Estimated by a model fitted to DFT

At the ML-predicted r2SCAN+rVV10 level, TbZn(111) [Pm-3m] grown on Pd₃Sn(111) [Pm-3m] shows a work of separation per unit area of 3 J m-2.